These calculated values have been blurred a little, so none is exact

At the approximate HSE06 hybrid DFT level, a carbon-for-oxygen substitution complexed with a lutetium-for-hafnium substitution in monoclinic hafnium dioxide shows a binding energy (energy cost of separating the pair) for C_O⁻² + Lu_Hf⁻¹ ⇌ (C_O–Lu_Hf)⁻³ of -0.62 eV.

At the approximate HSE06 hybrid DFT level, P on Si's site next to interstitial H in 4H-SiC (space group P63mc) shows a binding energy (energy cost of separating the pair) for neutral pair from neutral constituents of 2.09 eV.